| formula | symmetry | functional | electronic permittivity |
|---|---|---|---|
| Sr<sub>3</sub>GaLuO<sub>6</sub> | R-3c, rhombohedral | ML-DFT-HSE06 | 3.6 |